Machine-learning estimates, not calculations

## wurtzite BeO in P63mc, Ge on Be's site next to interstitial Co
ML-predicted hybrid DFT (HSE06) results
association energy (neutral defects, energy released on pairing): 1.51 eV